Neural-network predictions

| formula | symmetry | functional | remark | result |
|---|---|---|---|---|
| amorphous La51N33Hf16 oxide | - | ML-r2SCAN+rVV10 | a learned potential made the glass | Young's modulus 76 GPa |
| Ba2CaSc2O6 | I4/mmm | ML-DFT (r2SCAN) | without LO-TO splitting | highest zone-center phonon frequency 656 cm-1 |
| UInNaCl<sub>6</sub> | Pnma | ML-r2SCAN+U+rVV10 | without LO-TO splitting | highest zone-center phonon frequency 296 cm-1 |
| SrMoO<sub>3</sub>(110)–Y(0001) interface | - | ML-r2SCAN+rVV10 | this method failed a lab check | work of separation 3.06 J/m² |